Q: What does ML-r2SCAN give for Ta12In3Sn9Rh8 (P-1)?
A: The least unscreened plasma energy over polarisations is 1.5 eV.

Task: estimate the ML-r2SCAN result for FeCo2Ga4 (I4/mmm, #139).
Answer: least unscreened plasma energy over polarisations 2.7 eV

Task: estimate the ML-r2SCAN result for IrCa3Cu8 (P3m1, #156).
Answer: least unscreened plasma energy over polarisations 3.1 eV

Task: estimate the ML-r2SCAN result for SbIr4CuGa2 (P4/mmm, #123).
Answer: least unscreened plasma energy over polarisations 4.7 eV

Q: What does ML-r2SCAN give for Pd7Sn2SbAs2 (I4/mmm, #139)?
A: The least unscreened plasma energy over polarisations is 2.2 eV.

Task: estimate the ML-r2SCAN result for Mo2AsS (Imm2, #44).
Answer: least unscreened plasma energy over polarisations 2.6 eV

Q: What does ML-r2SCAN give for ZrNi2Ag3P2Pt24 (P4/nmm, #129)?
A: The least unscreened plasma energy over polarisations is 2.7 eV.

Task: estimate the ML-r2SCAN result for Mg3Ir2PtSc3 (P-62m).
Answer: least unscreened plasma energy over polarisations 3.0 eV